Properties predicted by machine learning for materials that may not exist (not calculations)

ML-HSE06 predicts that the (1 0 1) surface of InLiSeS (I2₁2₁2₁, orthorhombic) (from the bulk band edges) has an E_vac − E_CBM of 3.8 eV.